Properties predicted by machine learning for real and hypothetical materials:

Crystal; Space group; Method; Result
Ce2InNi2; Cmmm, #65; ML-r2SCAN; mean interband ε2 from 800 to 2500 nm 40.3
ordered Cs1.5Rb0.5LiVS4; P-1, #2; ML-r²SCAN+rVV10; gap slope with pressure -19 meV/GPa
Ir9Nb2V; P4/mmm, #123; ML-r²SCAN+rVV10; lead of parallel spins over the best other order 1 meV per magnetic atom
AlCa3Cu; Pm-3m, #221; ML-r2SCAN; interband ε2 (5 eV) 3.43